Values estimated by a neural network for possibly hypothetical materials

1. SrAg6Si4 in P-6m2, #187: ML-r2SCAN meta-GGA Poisson's ratio (μ) 0.351